Estimates, from a fitted model

Columns: ML-estimated Debye temperature [kelvin]; ML-estimated thermal conductivity k [W m⁻¹ K⁻¹]; ML-estimated shear modulus [GPa]; ML-estimated heat of formation [eV/atom]; ML-estimated atomic volume [Å³ per atom]
mercury iron selenide (Hg0.78Fe0.22Se), 150 0.73 15 -0.28 26.5
LuNbPd3, 240 22.1 56 -0.67 16.78
tantalum platinum arsenide (TaPtAs), 260 3.47 64 -0.56 16.20
CuNiIrPdAu, 270 42.3 64 -0.01 13.68
TbMn4Al8 intermetallic, 490 12.8 76 -0.33 15.37
CuIrP2, 300 6.6 63 -0.46 15.01
GdSiMo, 310 9.5 58 -0.59 19.68
technetium phosphide (Tc2P3), 550 14.3 120 -0.56 14.21